Compound & Space group & Functional & Remark & Result \\
\hline
amorphous silicon aluminum oxynitride (Si$_{0.76}$Al$_{0.24}$O$_{0.497}$N$_{0.922}$) & - & ML-r2SCAN+rVV10 & a learned potential made the glass & mass density (ρ) 2.94 g/cm^3 \\
monolayer PdSe2 on As(0001) & - & ML-r2SCAN+rVV10 with HSE06 band edges & this method failed a lab check & n-SBH 0.87 eV \\
bilayer of ThSeS & - & ML-r2SCAN+rVV10 & this method failed a lab check & ideal work of separation 0.348 J/m² \\
CdCuBS$_3$ & Cc & ML-r2SCAN+rVV10 & - & shear modulus 30.7 GPa \\
SrOHBr & C2/m & ML-hybrid DFT (HSE06) & - & estimated energy gap 5.69 eV \\
film of largely disordered BaLa on a-ZrO$_2$, with 4.5 O/nm² at the interface & - & ML-DFT (r2SCAN) & a learned potential made the glass & work of separation W$_{sep}$ without relaxation 3.90 J/m² \\
bilayer of Gd$_2$Ge$_4$O$_{11}$ & - & ML-r2SCAN+rVV10 & this method failed a lab check & ideal work of separation 0.412 J/m² \\
Fm-3m NaCl(110) on P63/mmc WSe2(0001) & - & ML-r2SCAN+rVV10 with HSE06 band edges & - & hole barrier from NaCl into WSe$_2$ -2.49 eV \\
Sb$_2$Te$_3$(0001) (R$\bar{3}$m)/MgF$_2$(100) (P4$_2$/mnm) & - & ML-r2SCAN+rVV10 with HSE06 band edges & - & hole barrier from Sb$_2$Te$_3$ into MgF$_2$ 6.54 eV \\
In0.9375Ga0.0625As0.9375Sb0.0625/Al0.75Ga0.25Sb on InP(001) & - & ML-HSE06 + spin-orbit coupling & this method failed a lab check & hole barrier from In$_{0.9375}$Ga$_{0.0625}$As$_{0.9375}$Sb$_{0.0625}$ into Al$_{0.75}$Ga$_{0.25}$Sb -0.34 eV \\
MgBeO2 & Pna21 & ML-DFT (r2SCAN) & - & electronic part of the relative permittivity (ε$_{el}$) 2.89 \\
amorphous Si$_{0.51}$P$_{0.49}$O$_{2.24}$ & - & ML-r2SCAN+rVV10 & a learned potential made the glass & E$_{form}$ -2.59 eV per atom \\